Task: estimate the ML-DFT (r2SCAN) result for Ca5Pd2Ge (Cm, No. 8).
Answer: Drude plasma frequency 2.22 eV